compound, space group, theory, result
Y2Hf5Pd7Au12, P4/mmm, ML-r2SCAN, bulk modulus (K) 154 GPa
Cu5Au6Ga, Cmmm, ML-r2SCAN, interband imaginary permittivity ε″ at 5 eV 5.1
RbAgF3 (rubidium silver fluoride), "Pnma, no. 62", ML-r2SCAN, gravimetric heat capacity at constant volume (298 K) 0.46 J/g·K
Y3MnCo8, R3m, ML-r2SCAN, E_coh (SOC) 4.5 eV/atom